| formula | space group | functional | total (electronic + ionic) dielectric constant |
|---|---|---|---|
| ordered CdSe0.5Te0.5 | P-4m2, no. 115 | ML-r²SCAN and r²SCAN+rVV10 | 10 |
| Bi6Mg26Th4O43 | P-1, no. 2 | ML-r²SCAN+U and HSE06 | 19 |
| PdAs2O6 (palladium(II) metaarsenate) | P-31m, no. 162 | ML-PBEsol+U | 12 |
| α-trilithium hexafluoroaluminate | - | ML-DFT-r2SCAN | 7 |
| NaCuVO4 | Imma | ML-r²SCAN and HSE06 | 10 |
| Fr3GeF7 | P4/mbm | ML-DFT-r2SCAN | 9 |
| La2(SO4)3 | R-3c | ML-PBEsol+U | 7 |
| Ag3Bi3SnSe8 | R-3m | ML-DFT-r2SCAN | 69 |
| Ag4HfTe4 | I-42m | ML-r²SCAN and r²SCAN+rVV10 | 9 |
| Ca2ZnMoO6 | P21/c | ML-r²SCAN and HSE06 | 31 |
| Na2Ta4O11 | R-3c | ML-DFT-r2SCAN | 54 |
| SrSc2Te4 | P1, no. 1 | ML-r²SCAN and r²SCAN+rVV10 | 20 |
| Sr2Si2O5(OH)2·H2O | Fdd2, no. 43 | ML-DFT-r2SCAN | 8 |
| SmPaO4 | R-3m, no. 166 | ML-DFT-r2SCAN | 22 |
| SiSeO4·H2O | P-1 | ML-r²SCAN and HSE06 | 5.5 |
| Zn3Co3N2F6 | P2/c | ML-DFT-r2SCAN | 9 |
| La2CuSnO6 | C2/m, no. 12 | ML-PBEsol+U | 22 |
| CaZr3O4F6 | R-3m, no. 166 | ML-DFT-r2SCAN | 16 |
| Al2ZnSnP4S7 | P2, no. 3 | ML-r²SCAN and r²SCAN+rVV10 | 13 |
| Na2Ni(SO4)2·4H2O | P21/c, no. 14 | ML-r²SCAN+U and HSE06 | 5.7 |
| Sc6Ti3SnSO16 | P-1 | ML-DFT-r2SCAN | 27 |
| CaYGaGeO6 | Pm, no. 6 | ML-DFT-r2SCAN | 17 |
| ZrP2S6 | Fdd2, no. 43 | ML-r²SCAN and r²SCAN+rVV10 | 7 |
| TlClO4 (thallous perchlorate) | Pnma, no. 62 | ML-DFT-HSE06 | 11 |
| ZnGa2TeSe3 | P1, no. 1 | ML-r²SCAN and r²SCAN+rVV10 | 10 |
| Ga7Se10 | C2, no. 5 | ML-r²SCANh | 10 |
| Li2PbGeO4 | Pmn21, no. 31 | ML-DFT-r2SCAN | 15 |
| K2LaCeTe4 | P2/m, no. 10 | ML-DFT-r2SCAN | 12 |
| Sr2Cu(BO3)2 | C2/m, no. 12 | ML-r²SCAN and HSE06 | 8 |
| ZnAlMoO4 | Cmcm, no. 63 | ML-PBEsol+U | 10 |
| In2V3O8 | C2/m, no. 12 | ML-DFT-HSE06 | 19 |
| Li2WO4 (lithium tungsten oxide) | Pnma, no. 62 | ML-DFT-HSE06 | 7 |